## Al2 Fe1(100) surface (Cmcm)
ML-r²SCAN results
work function: 4.45 eV

## a-Sr15.2Si14.8Al10O59.9
an ML model of a learned potential results
density: 3.35 g/cm³

## N1 Pt7 (Fm-3m), neutral N vacancy (VN), N-rich
ML-r²SCAN results
formation energy: -0.17 eV

## Sr12Tb6Te6Pt2Rh (Immm)
ML-r²SCAN+rVV10 results
plasma frequency: 1.66 eV

## Pm-3m CoAl(110) on R-3m CuAlO2(01-12)
ML-r²SCAN+rVV10 with HSE06 band edges results
remark: this method failed a lab check
electron barrier: 1.66 eV

## HfZn2 on Ga2AsSb(001)
ML-r²SCAN results
interface energy: 0.41 J/m²

## Al1 Mg4 P1 Se4(510) surface (Cmc21)
ML-r²SCAN results
surface energy: 0.54 J/m2

## Lu3 Mg1 (P-31m)
ML-GGA-PBEsol results
shear modulus: 26.1 GPa

## In2 Li4 N2 O7 S1 Zn2 (C2/c)
ML-HSE results
estimated band gap: 3.08 eV

## Cu2 Hg1 Se2 Si1 Te2 (C2), H at an interstitial site (H_i), in the growth that favours it most
ML-r²SCAN+rVV10 with HSE06 band edges results
remark: further charges may be stable
formation energy with Fermi level in mid gap: 1.63 eV

## KNbO3/BaSn0.25Ti0.75O3 on BiScO3(001)
an ML model of a dielectric-dependent hybrid + SOC results
remark: this method failed a lab check
electron barrier from the first layer into the second: 0.43 eV

## Au4 Bi4 Rh3 Sc3 (P-421m)
ML-r²SCAN+rVV10 results
plasma frequency: 3.05 eV

## β-AlIn0.25Ga0.75O3/β-AlIn0.5Ga0.5O3 heterostructure, (010) orientation, at the in-plane lattice constant of β-Al0.5Ga1.5O3
an ML model of a dielectric-dependent hybrid + SOC results
remark: this method failed a lab check
electron barrier from the first layer into the second: -0.64 eV

## ML HfSe2/Td-WTe2
ML-r²SCAN+rVV10 results
unrelaxed work of separation: 0.25 J/m²

## Ba5 Li2 O15 Te1 W2 (P63mc)
ML-HSE results
estimated band gap: 4.49 eV

## P-3m1 Ac2O3(0001) covered by Imma SiB3(100)
ML-r²SCAN+rVV10 results
remark: this method failed a lab check
work of separation: 2.01 J/m²